Rough figures, taken from calculations and perturbed at random

We ran approximate DFT-HSE06 on a F-on-O substitution neighboring a Lu-on-Hf substitution (F_O–Lu_Hf) in m-HfO₂ (remark: at or just beyond a band edge in HSE06) and found that its transition level above valence band (-1/-2) is 5.93 eV.